Surrogate-model predictions

According to ML-r2SCAN+rVV10, ZrB₂ (101̄1) (P6/mmm) with a CoGa (110) (Pm3̄m) overlayer has a work of separation of 3.24 J/m². At the ML-r2SCAN+rVV10 level, CdO (100) (Fm3̄m) with a W₅Si₃ (101) (I4/mcm) overlayer (remark: this method failed a lab check: work of separation) shows a work of separation of 2.28 J/m².